| compound | symmetry | case | method | result |
|---|---|---|---|---|
| Li4TiOsO6 | C2 | - | ML-r2SCAN | static permittivity 24.7 |
| La2AlWN5 | P21/m | (100) surface | ML-r2SCAN | ionization potential 4.68 eV |